# Approximate values from a learned model for materials that may not exist

Calculations on Ga on Cd's site in CdInAsS [R3m] with ML-DFT-HSE06 (remark: further charges may be stable) yield a charge-state transition level (+/0) referenced to the VBM of 0.89 eV.